Estimated by a model fitted to DFT

We ran estimated HSE06 on a Zr monovacancy paired with a Zr monovacancy in monoclinic zirconium dioxide and found that its binding energy (positive if they attract) (v_Zr(-1) + v_Zr(-1) → v_Zr–v_Zr(-2)) is 1.49 eV.

We ran estimated HSE06 on an Ag dopant on a Hf site paired with a N dopant on an O site in monoclinic hafnia (P2_1/c, monoclinic) and found that its binding energy (positive if they attract) (Ag_Hf(-3) + N_O(-1) → Ag_Hf–N_O(-4)) is -0.73 eV.